Rough figures, taken from calculations and perturbed at random

## beta-gallium sesquioxide, gallium vacancy defect next to nitrogen replacing oxygen (Vac_Ga–N_O)
approximate HSE06 results
remark: N_O–v_Ga(+1) can rearrange into a lower defect; N_O–v_Ga can rearrange into a lower defect
(+3/+1) thermodynamic transition level above the valence band edge: 2.05 eV

## bixbyite yttrium sesquioxide, nitrogen replacing oxygen next to calcium replacing yttrium (N_O–Ca_Y)
approximate HSE06 results
(+2/+1) thermodynamic transition level above the valence band edge: 2.34 eV

## m-hafnium(IV) oxide, copper interstitial next to tin replacing hafnium (Cu_i–Sn_Hf)
approximate HSE06 results
remark: some electrons of Sn_Hf–Cu_i(-3) may be the host's own; the host may rearrange around Sn_Hf–Cu_i(-3)
(-1/-3) thermodynamic transition level above the valence band edge: 5.31 eV

## Si2N2O (Cmc21), O on N's site
approximate HSE06 results
(+1/-1) thermodynamic transition level above the valence band edge: 4.27 eV